crystal  theory  electron barrier [eV]
Au(111) in contact with rock salt-structured KBr(001)  ML-r2SCAN+rVV10 with HSE06 band edges  3.19
Cu(111) in contact with rhombohedral trifluoride-structured AlF$_3$(11$\bar{2}$0)  ML-r2SCAN+rVV10 with HSE06 band edges  1.78
Pb(111) on Hf-ended SrHfO3(010) (orthorhombic perovskite structure)  ML-r2SCAN+rVV10 with HSE06 band edges  2.46
Pb(111) on BaF2(111) (fluorite structure)  ML-r2SCAN+rVV10 with HSE06 band edges  3.37
CoAl(110) in contact with A-type sesquioxide-structured La$_2$O$_3$(0001)  ML-r2SCAN+rVV10 with HSE06 band edges  2.11
Ir(001) in contact with zinc blende-structured BP(110)  ML-r2SCAN+rVV10 with HSE06 band edges  1.48
CuPd(110) in contact with SiO$_2$(110) (rutile type)  ML-r2SCAN+rVV10 with HSE06 band edges  3.72
Co(0001) on Sb2O3(100) (valentinite structure)  ML-r2SCAN+rVV10 with HSE06 band edges  1.16
CuAu(101) on SrF2(110) (fluorite structure)  ML-r2SCAN+rVV10 with HSE06 band edges  4.39
Sn(100) on BiOCl(001) (matlockite structure)  ML-r2SCAN+rVV10 with HSE06 band edges  -0.08
Tl(0001) in contact with Si$_3$N$_4$(10$\bar{1}$0) (α-silicon nitride type)  ML-r2SCAN+rVV10 with HSE06 band edges  4.05
Li(110) in contact with scheelite-structured LiYF$_4$(112)  ML-r2SCAN+rVV10 with HSE06 band edges  2.21
CuAu(101) in contact with scheelite-structured PbWO$_4$(101)  ML-r2SCAN+rVV10 with HSE06 band edges  2.18
NiAl(110) in contact with B-type pentoxide-structured Ta$_2$O$_5$(110)  ML-r2SCAN+rVV10 with HSE06 band edges  1.41
Nb(110) in contact with C(111) (diamond type)  ML-r2SCAN+rVV10 with HSE06 band edges  4.03
Ti(0001) on Li-ended LiAlO2(101) (γ-LiAlO2 structure)  ML-r2SCAN+rVV10 with HSE06 band edges  1.41
Cd(0001) on ThO2(111) (fluorite structure)  ML-r2SCAN+rVV10 with HSE06 band edges  2.37
Fe(110) on CaO(110) (rock salt structure)  ML-r2SCAN+rVV10 with HSE06 band edges  1.79
TiAl(101) in contact with X1 oxyorthosilicate-structured La$_2$SiO$_5$(100)  ML-r2SCAN+rVV10 with HSE06 band edges  1.84
Zn(0001) in contact with orthorhombic perovskite-structured LaInO$_3$(001)  ML-r2SCAN+rVV10 with HSE06 band edges  1.38
CuAu(101) in contact with rock salt-structured NaCl(110)  ML-r2SCAN+rVV10 with HSE06 band edges  3.01
Sb(0001) in contact with Sn-terminated orthorhombic perovskite-structured CaSnO$_3$(010)  ML-r2SCAN+rVV10 with HSE06 band edges  1.44
Pd(111) in contact with Al$_2$O$_3$(0001) (corundum type)  ML-r2SCAN+rVV10 with HSE06 band edges  5.82
Mo(110) in contact with rock salt-structured MgO(110)  ML-r2SCAN+rVV10 with HSE06 band edges  2.58